Machine-learning estimates, not calculations

Compound	Functional	Remark	Interfacial work of separation [J m⁻²]
Pnma HfSi(110) on P2/c InTaO4(110)	estimated r2SCAN+rVV10	this method failed a lab check: work of separation	2.31
Fm-3m Au(111) on Fm-3m Pd(111)	estimated r2SCAN+rVV10	-	2.92
molybdenum(111)/potassium magnesium hydride (110) stack	estimated r2SCAN+rVV10	this method failed a lab check: work of separation	1.81
antimony(0001) coating on ζ-Fe2N-type divanadium carbide (111)	estimated r2SCAN+rVV10	this method has passed no lab check, and failed one on pairs that react	1.9
CuPd(110) coating on FeSi-type cobalt monosilicide (110)	estimated r2SCAN+rVV10	this method has passed no lab check, and failed one on pairs that react	3.57
P4/nmm HfSiS(001) on P63/mmc Co(0001)	estimated r2SCAN+rVV10	-	1.8
RbTmO2(0001)/CaMg2As2(0001) stack	estimated r2SCAN+rVV10	-	0.26
tin(110)/nickel subsulfide (10-11) stack	estimated r2SCAN+rVV10	-	1.42